A fitted model's guesses

Task: estimate the ML-DFT (r2SCAN) result for amorphous Hf65Ca20P15 oxide (remark: a learned potential made the glass).
Answer: total dielectric constant (electronic + ionic) 14.4

Q: What does ML-DFT-PBEsol give for a (116) slab of tetragonal GaNiPt3RhSr5 (space group I-4m2)?
A: The surface energy per unit area is 0.77 J m-2.

Task: estimate the ML-r2SCAN+U result for triclinic BaFe3MoNbO12Pb (space group P-1).
Answer: K0 98 GPa

Task: estimate the ML-DFT (r2SCAN) result for orthorhombic In3Na3O8Tc (space group C2221).
Answer: valence-band hole effective mass 8.9 m_0

Task: estimate the ML-DFT (r2SCAN) result for orthorhombic Co4Sm10Sr5Tl2 (space group Cmmm).
Answer: unscreened plasma frequency 1.46 eV

Q: What does ML-DFT (r2SCAN) give for Ba2Ni2Zn3 (space group R3m)?
A: The unscreened plasma frequency is 3.34 eV.

Task: estimate the ML-r2SCAN+rVV10 result for monoclinic GdO4Sb (space group P21/c).
Answer: K0 157 GPa

Q: What does ML-r2SCAN+rVV10 give for trigonal BiF32Mg3Nb3Sb (space group P-3m1)?
A: The G is 16.3 GPa.

Q: What does ML-DFT (r2SCAN) give for monoclinic ordered Al0.5In1.5Ge2O7 (space group C2/m)?
A: The ion-clamped dielectric constant is 3.91.

Task: estimate the ML model of a dielectric-dependent hybrid with spin–orbit coupling result for the KTaO3–NaSbO3 heterointerface on a (001) PrScO3 substrate (remark: this method failed a lab check).
Answer: CBO (NaSbO3 relative to KTaO3) -1.32 eV

Task: estimate the ML-r2SCAN+rVV10 result for a (110) slab of cubic CuInMg (space group F-43m).
Answer: surface energy per unit area 1.07 J m-2

Q: What does ML-PBEsol with spin–orbit coupling give for tetragonal Ni2SbY5 (space group I4/mcm)?
A: The electrical resistivity at 300 K is 149 μΩ cm.